{"compound": "triclinic Sn3Ag2InTi9Ho3 (-2 1 2)", "space_group": "P-1", "method": "ML-r²SCAN+rVV10", "γ_surf [J/m^2]": 1.65}
{"compound": "TiSi (110)/trigonal SiO2 (01-11) interface", "method": "ML-r²SCAN+rVV10", "remark": "this method failed a lab check", "work of separation W_sep [J/m^2]": 1.64}
{"compound": "amorphous Zr0.49Bi0.27Nb0.24O1.985", "method": "ML-r²SCAN with HSE06's shift", "remark": "a learned potential made the glass; this method failed a lab check", "estimated optical band gap (Tauc) [eV]": 3.94}
{"compound": "tetragonal Li2Cu3Ni4 (1 1 8)", "space_group": "I4/mmm", "method": "ML-r²SCAN", "E_vac − EF [eV]": 3.88}